# Approximate values from a learned model for known or invented materials (not calculations)

* HfAu6Zn6 (P6/mmm): ML-DFT-r2SCAN formation energy from the elements -0.25 eV atom⁻¹
* Ti₂O₂N (R-3m, #166): ML-DFT-r2SCAN formation energy from the elements -2.65 eV atom⁻¹
* SnZr₈ (Cmm2, #35): ML-DFT-r2SCAN formation energy from the elements -0.14 eV atom⁻¹
* IrPdCo₆ (P-6m2, #187): ML-DFT-r2SCAN formation energy from the elements 0.04 eV atom⁻¹
* Sc₂SiTe (R-3m, #166): ML-DFT-r2SCAN formation energy from the elements -1.07 eV atom⁻¹
* La₂Co₉SiPd₆ (P6₃/mmc, #194): ML-DFT-r2SCAN formation energy from the elements -0.24 eV atom⁻¹
* Pd₄Cu₃ (P-4n2, #118): ML-DFT-r2SCAN formation energy from the elements -0.07 eV atom⁻¹
* Mg₅Y₂₄C₉O₁₄ (P4mm, #99): ML-DFT-r2SCAN formation energy from the elements -2.01 eV atom⁻¹